According to ML-r²SCAN, Ba₄MgSi₂N₆ (P6₃/m, #176) (300 K) has a percentage of the inverse lifetime of heat-carrying phonons due to four-phonon collisions of 7.8.
According to ML-r²SCAN, Ba₃Sr₂CaGa₄N₈ (Fddd, #70) (300 K) has a percentage of the inverse lifetime of heat-carrying phonons due to four-phonon collisions of 10.4.
At the ML-r²SCAN level, CsZrTlF₆ (R-3m, #166) (300 K) shows a percentage of the inverse lifetime of heat-carrying phonons due to four-phonon collisions of 27.9.
According to ML-r2SCAN+rVV10, Cu₄Si₃GeSe₁₂ (P-1, #2) (300 K) has a percentage of the inverse lifetime of heat-carrying phonons due to four-phonon collisions of 12.6.